- SiCu2O4: ML-estimated coefficient of linear thermal expansion ~ 11.1 ppm/°C
ML-estimated linear thermal expansion coefficient of Cr₂PbO₄ at 300 K: 8.3 10⁻⁶/K
For the model, Zr₄Ta₀.₁Ti₄.₇Nb₀.₉ gets an ML-estimated linear expansion coefficient of 10 10⁻⁶/K.
Correction: the ML-estimated linear thermal expansion coefficient of Li0.12La0.88TiO3 is 9.7 ppm/K.